{"compound": "MnAl4O7", "space_group": "#31", "method": "ML-hybrid DFT (HSE06)", "ε_∞": 2.59}
{"compound": "Ta(110)/Sr-terminated SrHfO3(010) stack", "method": "ML-r2SCAN+rVV10", "remark": "this method failed a lab check", "work of separation [J/m2]": 1.35}
{"compound": "rhombohedral SrNiF6(11-20)/rhombohedral MgPSe3(0001) interface", "method": "ML-r2SCAN+rVV10 with HSE06 band edges", "valence band discontinuity ΔE_v (positive if higher in SrNiF6) [eV]": -3.00}
{"compound": "Ba3Mg3Zn2", "space_group": "C2/m", "system": "(101) surface", "method": "ML-RPBE", "S adsorption energy (RPBE) [eV]": -2.62}